ML-DFT (r2SCAN) predicts that Ba3Dy9Cu3SiO23 in C2/m has a low-frequency dielectric constant of 19.2. ML-HSE06+D3 gives LiTe2Tm in R-3m an enthalpy of formation of -1.50 eV/atom. ML-r2SCAN with HSE06 band edges predicts that the ScAu/N-terminated diamond (001) metal-semiconductor junction (remark: this method failed a lab check) has a Schottky barrier height for electrons of 3.61 eV. ML-DFT (r2SCAN) gives a neutral strontium vacancy (VSr) in As3MgO2SbSr4Zn3 in P63/mmc (in the strontium-rich limit) a formation enthalpy of 4.06 eV. ML-DFT (r2SCAN) predicts that an AlCoTa2W6(110) slab in P4/mmm has a work function φ of 4.78 eV. ML-DFT (r2SCAN) predicts that a-Si0.91Ba0.05Hf0.04O1.95 (remark: a learned potential made the glass) has a static dielectric constant of 4.71. ML-r2SCAN+rVV10 with HSE06 band edges predicts that the Pb (111)/Ta2O5 (111) (B-type pentoxide structure) interface has a Schottky barrier height for electrons of 0.88 eV. ML-DFT (r2SCAN) predicts that amorphous Co56Fe28Y16 (remark: a learned potential made the glass; the modulus is about 15% above a fully relaxed glass's) has a modulus of elasticity of 107 GPa.